ML-r2SCAN gives YZnPt₂ in P3m1, trigonal an estimated band gap of 0.00 eV.
ML-r2SCAN+U+rVV10 predicts that RbBiCoCl₆ in C2, monoclinic has an estimated band gap of 3.26 eV.
ML-r2SCAN gives BaPdGaSn₂ in P4/nmm, tetragonal an estimated band gap of 0.00 eV.
ML-r2SCAN predicts that HfCoFeZn in F-43m has an estimated band gap of 0.00 eV.